A fitted model's guesses:

Q: What does ML-HSE06+SOC give for a GaP0.5625As0.4375/Ga0.5In0.5P heterostructure on a (001) Al0.75Ga0.25P substrate (remark: this method failed a lab check)?
A: The valence band offset E_v(GaAs0.4375P0.5625) − E_v(In0.5Ga0.5P) is 0.13 eV.

Q: What does ML-HSE06+SOC give for CdS0.375Se0.5625Te0.0625/Zn0.0625Cd0.5625Mg0.375S0.375Te0.625 on ZnTe(001) (remark: this method failed a lab check)?
A: The valence band offset E_v(CdS0.375Se0.5625Te0.0625) − E_v(Zn0.0625Cd0.5625Mg0.375S0.375Te0.625) is -0.42 eV.

Q: What does ML-HSE06+SOC give for Hg0.125Zn0.5Mg0.375S0.6875Se0.3125/Al0.625Ga0.375As on GaAs(001) (remark: this method failed a lab check)?
A: The valence band offset E_v(Hg0.125Zn0.5Mg0.375S0.6875Se0.3125) − E_v(Al0.625Ga0.375As) is -1.19 eV.

Q: What does ML-HSE06+SOC give for a Ga0.125In0.875As/InP0.8125As0.1875 heterostructure on a (001) InAs substrate (remark: this method failed a lab check)?
A: The valence band offset E_v(In0.875Ga0.125As) − E_v(InAs0.1875P0.8125) is 0.21 eV.

Task: estimate the ML-HSE06+SOC result for In0.875Al0.125P/In0.5Ga0.5As on Ge(110) (remark: this method failed a lab check).
Answer: valence band offset E_v(In0.875Al0.125P) − E_v(In0.5Ga0.5As) -0.57 eV

Task: estimate the ML-HSE06+SOC result for a Ga0.5In0.5Sb/In0.1875Al0.8125As0.375Sb0.625 heterostructure on a (001) GaSb substrate (remark: this method failed a lab check).
Answer: valence band offset E_v(In0.5Ga0.5Sb) − E_v(In0.1875Al0.8125As0.375Sb0.625) 0.67 eV

Q: What does ML-HSE06+SOC give for Hg0.3125Zn0.5Mg0.1875Se/Hg0.3125Cd0.6875S0.625Se0.375 on InP(001) (remark: this method failed a lab check)?
A: The valence band offset E_v(Hg0.3125Zn0.5Mg0.1875Se) − E_v(Hg0.3125Cd0.6875S0.625Se0.375) is 0.13 eV.

Task: estimate the ML-HSE06+SOC result for In0.5625Ga0.4375As0.8125Sb0.1875/GaSb on InP(001) (remark: this method failed a lab check).
Answer: valence band offset E_v(In0.5625Ga0.4375As0.8125Sb0.1875) − E_v(GaSb) -0.57 eV

Q: What does ML-HSE06+SOC give for In0.5Ga0.5As/In0.25Al0.6875Ga0.0625As0.875P0.125 on InP(110) (remark: this method failed a lab check)?
A: The valence band offset E_v(In0.5Ga0.5As) − E_v(In0.25Al0.6875Ga0.0625As0.875P0.125) is 0.31 eV.

Q: What does ML-HSE06+SOC give for an In0.4375Al0.375Ga0.1875As0.375Sb0.625/AlSb heterostructure on a (001) GaSb substrate (remark: this method failed a lab check)?
A: The valence band offset E_v(In0.4375Al0.375Ga0.1875As0.375Sb0.625) − E_v(AlSb) is 0.10 eV.

Q: What does ML-HSE06+SOC give for a Hg0.625Zn0.3125Mg0.0625Te/Cd0.6875Hg0.3125Te heterostructure on a (001) CdTe substrate (remark: this method failed a lab check)?
A: The valence band offset E_v(Hg0.625Zn0.3125Mg0.0625Te) − E_v(Hg0.3125Cd0.6875Te) is 0.15 eV.

Q: What does ML-HSE06+SOC give for a GaN/Zn0.9375Cd0.0625O heterostructure on a (0001) In0.25Al0.125Ga0.625N substrate (remark: this method failed a lab check)?
A: The valence band offset E_v(GaN) − E_v(Cd0.0625Zn0.9375O) is 0.01 eV.

Task: estimate the ML-HSE06+SOC result for a Ga0.625In0.375As/Ga0.0625Al0.9375As heterostructure on a (001) InP substrate (remark: this method failed a lab check).
Answer: valence band offset E_v(In0.375Ga0.625As) − E_v(Al0.9375Ga0.0625As) 0.40 eV

Q: What does ML-HSE06+SOC give for an In0.125Al0.375Ga0.5As0.125P0.875/In0.8125Ga0.1875As0.6875P0.3125 heterostructure on a (001) GaAs substrate (remark: this method failed a lab check)?
A: The valence band offset E_v(In0.125Al0.375Ga0.5As0.125P0.875) − E_v(In0.8125Ga0.1875As0.6875P0.3125) is -0.60 eV.

Task: estimate the ML-HSE06+SOC result for a Ga0.0625In0.9375P/In0.5625Al0.3125Ga0.125As0.8125Sb0.1875 heterostructure on a (001) GaSb substrate (remark: this method failed a lab check).
Answer: valence band offset E_v(In0.9375Ga0.0625P) − E_v(In0.5625Al0.3125Ga0.125As0.8125Sb0.1875) -0.30 eV

Task: estimate the ML-HSE06+SOC result for an In0.3125Ga0.6875As0.25P0.75/In0.3125Al0.625Ga0.0625As heterostructure on a (001) In0.75Ga0.25As0.0625P0.9375 substrate (remark: this method failed a lab check).
Answer: valence band offset E_v(In0.3125Ga0.6875As0.25P0.75) − E_v(In0.3125Al0.625Ga0.0625As) 0.12 eV